Surrogate-model predictions

ML-predicted HSE06 gives one Na atom in place of a host Al atom with a single F atom replacing O as its nearest neighbour in θ-Al2O3 (C2/m) (remark: shallow levels aren't counted) a +1/0 level relative to the VBM of 0.7 eV.

ML-HSE06 gives W on Zr's site next to Zn on Zr's site in baddeleyite (ZrO2) a binding energy (positive if they attract) (between neutral defects) of 5.21 eV.

ML-predicted HSE06 gives the nearest-neighbour configuration of interstitial O and one C atom in place of a host Ti atom in anatase TiO2 a binding energy at E_F = the host's own trapped hole's level of 1.02 eV.

ML-estimated HSE06 predicts that Hf on Si's site next to Na on Si's site in alpha-quartz SiO2 has a binding energy at E_F = mid-gap of 0.69 eV.

ML-estimated r2SCAN gives vacancy-assisted Ag on Ta sites (with V_Ta) in TaC (Fm-3m) (rock-salt) a migration barrier of 4.17 eV.

estimated HSE06 predicts that the nearest-neighbour pair of the Li_Hf substitutional defect and a vacant Hf site in monoclinic HfO2 (P21/c) has an energy gain upon Li_Hf(-3) + v_Hf(0) → Li_Hf–v_Hf(-3) of 1.07 eV.

ML-HSE06 predicts that a nearest-neighbor pair of Sb in place of one Zr atom and a Fe_Zr substitution in HfZrO4 (Pc) (an ordered alloy) (remark: shallow levels aren't counted) has a position of the +1/0 level above the VBM of 1.04 eV.

ML-predicted HSE06 gives the first-neighbour pair formed by C on the As sublattice and an extra Cr atom between lattice sites in zinc-blende GaAs a binding energy (positive if they attract) (between neutral defects) of 1.54 eV.

estimated HSE06 predicts that the F_O-Ta_Ga pair in monoclinic Ga2O3 (remark: shallow levels aren't counted) has a position of the +2/+1 level above the VBM of 3.27 eV.

ML-predicted HSE06 predicts that the Ti_Si-Ti_Si pair in 4H-SiC has a Fermi-level-dependent binding energy at the valence band's top of 0.11 eV.

ML-estimated HSE06 predicts that Al replacing a Sn atom paired with B on the Sn site in cassiterite (SnO2) has a binding energy (positive if they attract) (between neutral defects) of 1 eV.

estimated HSE06 gives the first-neighbour pair formed by Ga on the Si sublattice and one Al atom in place of a host Hf atom in hafnon (HfSiO4) (remark: shallow levels aren't counted) a location of ε(-1/-2) above the valence band edge of 1.5 eV.

ML-predicted HSE06 predicts that Sn on C's site next to interstitial K in diamond (remark: shallow levels aren't counted) has a +1/-1 level, VBM-referenced of 5.12 eV.

surrogate HSE06 predicts that the nearest-neighbour configuration of interstitial Cr and Pd on the Si sublattice in diamond cubic Si (Fd-3m) has a binding energy of the neutral pair of 1.64 eV.

ML-predicted r2SCAN predicts that diffusing N interstitials [+3] in CaF2 (Fm-3m) (fluorite-type) has a migration enthalpy of 0.92 eV.

ML-predicted HSE06 predicts that interstitial In paired with a single F atom replacing O at nearest-neighbour distance in bixbyite In2O3 (remark: shallow levels aren't counted) has a ε(+2/+1) − E_V of 2.52 eV.

surrogate HSE06 predicts that a complex of Ta in place of one Si atom and Y on the Si site in β-Si3N4 (remark: shallow levels aren't counted) has a E(+1/0) − E_VBM of 0.45 eV.

ML-predicted r2SCAN predicts that Mn_int with charge +3 in wurtzite GaN has an activation energy for migration of 1.33 eV.

ML-predicted HSE06 predicts that the first-neighbour pair formed by the N-on-Te substitution and H at an interstitial site in zinc-blende CdTe has a binding energy (positive if they attract) (N_Te(-1) + H_i(+1) → N_Te–H_i(0)) of 1.75 eV.

estimated HSE06 predicts that the P_Ge-Te_Ge complex in diamond-cubic Ge has an energy gain upon P_Ge(+1) + Te_Ge(+2) + 2 e⁻ → P_Ge–Te_Ge(+1) of 0.33 eV.

estimated HSE06 gives a C atom at an interstitial site beside Sn in place of one W atom in 2H-WSe2 (P63/mmc) a binding energy (positive if they attract) (Sn_W(-1) + C_i(+1) → Sn_W–C_i(0)) of 1.91 eV.

ML-HSE06 gives the nearest-neighbour pair of the S_O substitutional defect and the La monovacancy in hexagonal La2O3 (P-3m1) (remark: shallow levels aren't counted) a ε(+3/+1) above the valence band maximum of 2 eV.

ML-predicted HSE06 gives interstitial Fe beside a Be atom occupying an Y site in cubic Y2O3 (Ia-3) a binding energy for Be_Y(-1) + Fe_i(+3) → Be_Y–Fe_i(+2) of 2.38 eV.

surrogate HSE06 predicts that a missing oxygen atom beside a lanthanum atom occupying a tin site in litharge-type SnO (remark: shallow levels aren't counted) has a +1/0 level, VBM-referenced of 0.45 eV.